AlGaWO6 (space group P21), F dopant on an O site, in the growth that favours it most by ML-r2SCAN with HSE06 band edges (remark: further charges may be stable) => defect formation enthalpy with the Fermi energy at midgap -0.83 eV
YScIn2O6 (space group R3), O vacancy, in the growth that favours it most by ML-r2SCAN with HSE06 band edges (remark: further charges may be stable) => defect formation enthalpy with the Fermi energy at midgap 0.76 eV
BiY3Se6 (space group P21/m), Gd dopant on an Y site, in the growth that favours it most by ML-r2SCAN+rVV10 with HSE06 band edges (remark: further charges may be stable) => defect formation enthalpy with the Fermi energy at midgap -0.08 eV
SrY2O4 (space group Fd-3m), Ca on Sr's site, in the growth that favours it most by ML-r2SCAN with HSE06 band edges (remark: further charges may be stable) => defect formation enthalpy with the Fermi energy at midgap 0.27 eV
AlTaO3 (space group Cm), Ce dopant on a Ta site, in the growth that favours it most by ML-r2SCAN with HSE06 band edges (remark: further charges may be stable) => defect formation enthalpy with the Fermi energy at midgap 2.59 eV
Cu2ZnSiTeS3 (space group Cm), Mg on Cu's site, in the growth that favours it most by ML-r2SCAN with HSE06 band edges (remark: further charges may be stable) => defect formation enthalpy with the Fermi energy at midgap 1.15 eV
Ba2ZnSi2O7 (space group C2/c), interstitial H, in the growth that favours it most by ML-r2SCAN with HSE06 band edges (remark: further charges may be stable) => defect formation enthalpy with the Fermi energy at midgap 1.13 eV
high-temperature barium metagermanate, O-site vacancy, in the growth that favours it most by ML-r2SCAN with HSE06 band edges (remark: further charges may be stable) => defect formation enthalpy with the Fermi energy at midgap 0.55 eV